Surrogate-model predictions

With ML-estimated r2SCAN+rVV10, we obtain for NbP(001) [I4₁md]/Pm(0001) [P6₃/mmc] an interfacial work of separation of 3.3 J/m^2.

With ML-estimated r2SCAN+rVV10, we obtain for Sr₃SnO(100) [Pm3̄m]/Co₂Si(100) [Pnma] an interfacial work of separation of 2.56 J/m^2.

Calculations on Ag₃Sn(001) [Pmmn]/Mo₂B(101) [I4/mcm] with ML-estimated r2SCAN+rVV10 yield an interfacial work of separation of 2.79 J/m^2.

Calculations on P2/c ZnWO4(010) on P3121 GaAsO4(01-12) with ML-estimated r2SCAN+rVV10 yield an interfacial work of separation of 0.58 J/m^2.

Calculations on I41/amd Zr9S2(001) on Fm-3m PaN(100) with ML-estimated r2SCAN+rVV10 yield an interfacial work of separation of 2.46 J/m^2.

Calculations on Sb(0001) [R3̄m]/NdSF(001) [P4/nmm] with ML-estimated r2SCAN+rVV10 (remark: this method failed a lab check: work of separation) yield an interfacial work of separation of 0.32 J/m^2.

Calculations on V₃Sb(110) [Pm3̄n]/Y₂BiO₂(101) [I4/mmm] with ML-estimated r2SCAN+rVV10 yield an interfacial work of separation of 2.86 J/m^2.

Calculations on NdZn(111) [Pm3̄m]/BiOF(001) [P4/nmm] with ML-estimated r2SCAN+rVV10 (remark: this method failed a lab check: work of separation) yield an interfacial work of separation of 1.77 J/m^2.

With ML-estimated r2SCAN+rVV10, we obtain for the Ce(001)/NiSi(210) interface (remark: this method has passed no lab check, and failed one on pairs that react) an interfacial work of separation of 3.4 J/m^2.

With ML-estimated r2SCAN+rVV10, we obtain for LaOF(001) [P4/nmm]/La₂Pd₂O₅(110) [P4₂/m] an interfacial work of separation of 1.48 J/m^2.

Calculations on the Cu(111)/VC(110) interface with ML-estimated r2SCAN+rVV10 (remark: this method has passed no lab check, and failed one on pairs that react) yield an interfacial work of separation of 3.71 J/m^2.

With ML-estimated r2SCAN+rVV10, we obtain for P63/mmc Nb2GaC(0001) on F-43m GaAs(110) (remark: this method failed a lab check: work of separation) an interfacial work of separation of 3.04 J/m^2.

Calculations on PtS₂(0001) [P3̄m1]/Ga₂S₃(010) [Cc] with ML-estimated r2SCAN+rVV10 yield an interfacial work of separation of 0.21 J/m^2.

With ML-estimated r2SCAN+rVV10, we obtain for TaN(100) [Fm3̄m]/Ba₃In₂O₆(001) [I4/mmm] (remark: this method failed a lab check: work of separation) an interfacial work of separation of 1.38 J/m^2.

Calculations on ZrPtGe(100) [Pnma]/TaON(111) [P2₁/c] with ML-estimated r2SCAN+rVV10 (remark: this method failed a lab check: work of separation) yield an interfacial work of separation of 2.86 J/m^2.

With ML-estimated r2SCAN+rVV10, we obtain for HfMo₂(110) [Fd3̄m]/RbNdS₂(101̄4) [R3̄m] (remark: this method failed a lab check: work of separation) an interfacial work of separation of 1.51 J/m^2.

With ML-estimated r2SCAN+rVV10, we obtain for I4/mcm Zr2Ni(101) on P63/mmc Re(0001) an interfacial work of separation of 4.31 J/m^2.

With ML-estimated r2SCAN+rVV10, we obtain for FeNi(101) [P4/mmm]/Ca₂SnO₄(101) [Pbam] (remark: this method failed a lab check: work of separation) an interfacial work of separation of 1.41 J/m^2.

Calculations on NdMg₂(100) [Fd3̄m]/TiTc(100) [Pm3̄m] with ML-estimated r2SCAN+rVV10 yield an interfacial work of separation of 3.59 J/m^2.

Calculations on Mo(110) [Im3̄m]/K₂SiF₆(110) [Fm3̄m] with ML-estimated r2SCAN+rVV10 (remark: this method failed a lab check: work of separation) yield an interfacial work of separation of 0.39 J/m^2.

With ML-estimated r2SCAN+rVV10, we obtain for PdGe(011) [Pnma]/Ta₂C(011̄1) [P3̄m1] an interfacial work of separation of 2.57 J/m^2.

Calculations on ZnAs₂(100) [P2₁/c]/ZnS(100) [F4̄3m] with ML-estimated r2SCAN+rVV10 yield an interfacial work of separation of 0.72 J/m^2.

Calculations on Ga₂O₃(101̄1) [R3̄c]/CuGaO₂(112̄0) [R3̄m] with ML-estimated r2SCAN+rVV10 yield an interfacial work of separation of 1.78 J/m^2.

Calculations on NbO(100) [Pm3̄m]/Ag(111) [Fm3̄m] with ML-estimated r2SCAN+rVV10 yield an interfacial work of separation of 2.44 J/m^2.

With ML-estimated r2SCAN+rVV10, we obtain for Cu(110) [Fm3̄m]/V₆Si₅(010) [Ibam] an interfacial work of separation of 3.26 J/m^2.

With ML-estimated r2SCAN+rVV10, we obtain for R-3 CrI3(0001) on P-3m1 CaZn2As2(0001) an interfacial work of separation of 0.38 J/m^2.

With ML-estimated r2SCAN+rVV10, we obtain for P4/mmm MnPt(110) on P-421m BaTe3(101) (remark: this method failed a lab check: work of separation) an interfacial work of separation of 1.73 J/m^2.

With ML-estimated r2SCAN+rVV10, we obtain for Pbcn FeAl3Si2(001) on Fm-3m LuS(100) an interfacial work of separation of 1.81 J/m^2.

With ML-estimated r2SCAN+rVV10, we obtain for YSi₂(101̄0) [P6/mmm]/KPrTe₂(0001) [R3̄m] (remark: this method failed a lab check: work of separation) an interfacial work of separation of 0.33 J/m^2.

Calculations on W(110) [Im3̄m]/Hf₂Te(001) [C2/m] with ML-estimated r2SCAN+rVV10 yield an interfacial work of separation of 2.49 J/m^2.

With ML-estimated r2SCAN+rVV10, we obtain for Tc(0001) [P6₃/mmc]/Li₂PdO₂(001) [Immm] (remark: this method failed a lab check: work of separation) an interfacial work of separation of 1.23 J/m^2.

Calculations on Fm-3m ErSb(100) on R-3c Ga2O3(0001) with ML-estimated r2SCAN+rVV10 (remark: this method failed a lab check: work of separation) yield an interfacial work of separation of 1.41 J/m^2.